Surrogate-model predictions for materials that may not exist (not first-principles results).

According to ML-DFT-r2SCAN, Sr₂AgGe₃ in P2₁/c, No. 14 has a resistivity times mean free path along worst axis of 152 ×10⁻¹⁶ Ω m².
At the ML-DFT-r2SCAN level, ScIr₃ in R3̄m, No. 166 shows a resistivity times mean free path along worst axis of 14 ×10⁻¹⁶ Ω m².
According to ML-DFT-r2SCAN, Mg3Ni2In in P4/mmm has a resistivity times mean free path along worst axis of 13 ×10⁻¹⁶ Ω m².
At the ML-DFT-r2SCAN level, CaAgSn₃ in Cm, No. 8 shows a resistivity times mean free path along worst axis of 81 ×10⁻¹⁶ Ω m².
At the ML-DFT-r2SCAN level, Ca3Mn2Zn7Ga in P4mm shows a resistivity times mean free path along worst axis of 51 ×10⁻¹⁶ Ω m².
At the ML-r²SCAN+rVV10 level, HgSiSe in P4̄m2, No. 115 shows a resistivity times mean free path along worst axis of 221 ×10⁻¹⁶ Ω m².
According to ML-DFT-r2SCAN, NiHgMo₇W₁₁ in Cmcm, No. 63 has a resistivity times mean free path along worst axis of 37 ×10⁻¹⁶ Ω m².
According to ML-DFT-r2SCAN, Ho₃P₂S in Immm, No. 71 has a resistivity times mean free path along worst axis of 23 ×10⁻¹⁶ Ω m².
According to ML-r²SCAN+rVV10, CrMn₂SiTe₄ in I4̄2m, No. 121 has a resistivity times mean free path along worst axis of 321 ×10⁻¹⁶ Ω m².
At the ML-DFT-r2SCAN level, Ba3HfMg40InCu in P4mm shows a resistivity times mean free path along worst axis of 39 ×10⁻¹⁶ Ω m².
According to ML-DFT-r2SCAN, ZrNbAl in Imma, No. 74 has a resistivity times mean free path along worst axis of 14 ×10⁻¹⁶ Ω m².
At the ML-DFT-r2SCAN level, LaSc₃Pd₃Rh₃ in P4/mmm, No. 123 shows a resistivity times mean free path along worst axis of 22 ×10⁻¹⁶ Ω m².